Calculated results with some random noise added

crystal, case, functional, remark, E(5+/2+) - E_VBM [eV]
monoclinic HfO2, defect pair of H at an interstitial site and a N-on-O substitution, approximate HSE, the host may rearrange around N_O–H_i(+5); N_O–H_i(+5) may not be converged, 0.4